Surrogate-model predictions

When Fm-3m Al(110) on Pnma ZrGe(110) is calculated with ML-predicted r2SCAN+rVV10, the ideal work of separation (W_sep) is 2.13 J m-2.

When a film of orthorhombic AlInN2(010) [wurtzite (10-10)] on orthorhombic SrBi2Ta2O9(110) is calculated with ML-predicted r2SCAN+rVV10, the ideal work of separation (W_sep) is 1.48 J m-2.

When P4/mmm BaNb4O6(001) on Pmmn CuTe(001) is calculated with ML-predicted r2SCAN+rVV10, the ideal work of separation (W_sep) is 0.86 J m-2.

We ran ML-predicted r2SCAN+rVV10 on Li(110) deposited on molybdenum disilicide-type WSi2(110) (remark: this method has passed no lab check, and failed one on pairs that react) and found that its separation work is 1.98 J m-2.

We ran ML-predicted r2SCAN+rVV10 on a film of cubic NbIr3(100) on hexagonal WS2(0001) (remark: this method failed a lab check: work of separation) and found that its ideal work of separation (W_sep) is 1.62 J m-2.

We ran ML-predicted r2SCAN+rVV10 on a film of tetragonal BaSrTi2O6(100) [perovskite (110)] on orthorhombic BaSiN2(010) and found that its ideal work of separation (W_sep) is 0.8 J m-2.

When a film of hexagonal NiAs(10-11) on cubic Ni(100) is calculated with ML-predicted r2SCAN+rVV10, the ideal work of separation (W_sep) is 3.59 J m-2.

When Ga(010) deposited on wolframite-type MgWO4(010) is calculated with ML-predicted r2SCAN+rVV10 (remark: this method failed a lab check: a work of adhesion's change between two substrates), the separation work is 0.3 J m-2.

We ran ML-predicted r2SCAN+rVV10 on P6/mmm TiB2(10-12) on I4/mcm Cr5B3(112) and found that its ideal work of separation (W_sep) is 5.05 J m-2.

We ran ML-predicted r2SCAN+rVV10 on a film of rhombohedral Ni3S2(10-11) on tetragonal WB(001) and found that its ideal work of separation (W_sep) is 2 J m-2.

We ran ML-predicted r2SCAN+rVV10 on Pa-3 PdAs2(100) on Pm-3m YZn(110) and found that its ideal work of separation (W_sep) is 2.57 J m-2.

We ran ML-predicted r2SCAN+rVV10 on a film of cubic Co(111) on tetragonal GeO2(110) (remark: this method failed a lab check: work of separation) and found that its ideal work of separation (W_sep) is 1.36 J m-2.

When a film of TaN(10-10) (P-62m) on orthorhombic ScSi(111) is calculated with ML-predicted r2SCAN+rVV10, the ideal work of separation (W_sep) is 3.11 J m-2.

When Im-3m Na(100) on F-43m NiMnSb(100) is calculated with ML-predicted r2SCAN+rVV10, the ideal work of separation (W_sep) is 1.52 J m-2.

When Ir(001) deposited on Al-ended aluminium diboride-type AlB2(0001) is calculated with ML-predicted r2SCAN+rVV10 (remark: this method has passed no lab check, and failed one on pairs that react), the separation work is 6.18 J m-2.

We ran ML-predicted r2SCAN+rVV10 on a film of tetragonal Mo2N(001) on cubic SrMnO3(100) (remark: this method failed a lab check: work of separation) and found that its ideal work of separation (W_sep) is 3.33 J m-2.

We ran ML-predicted r2SCAN+rVV10 on a film of cubic HoS(100) on cubic Ag(100) and found that its ideal work of separation (W_sep) is 1.41 J m-2.

When I4/mmm Pt2Si(100) on P4/mmm BaNb4O6(100) is calculated with ML-predicted r2SCAN+rVV10, the ideal work of separation (W_sep) is 2.63 J m-2.

When a film of trigonal Ni2In3(0001) on cubic La(111) is calculated with ML-predicted r2SCAN+rVV10, the ideal work of separation (W_sep) is 2.47 J m-2.

We ran ML-predicted r2SCAN+rVV10 on a film of cubic AlSb(110) on cubic MgRh2O4(110) and found that its ideal work of separation (W_sep) is 2.39 J m-2.

When a film of orthorhombic Ru2Si(100) on cubic Mo(110) is calculated with ML-predicted r2SCAN+rVV10, the ideal work of separation (W_sep) is 5.12 J m-2.

We ran ML-predicted r2SCAN+rVV10 on Fm-3m Na2S(110) on R3c BiAlO3(11-20) and found that its ideal work of separation (W_sep) is 1.12 J m-2.

When Pm-3m RuAl(110) on P2/c ScNbO4(110) is calculated with ML-predicted r2SCAN+rVV10 (remark: this method failed a lab check: work of separation), the ideal work of separation (W_sep) is 1.33 J m-2.

When a film of tetragonal YSi2(103) on tetragonal Ta2Se(001) is calculated with ML-predicted r2SCAN+rVV10, the ideal work of separation (W_sep) is 0.47 J m-2.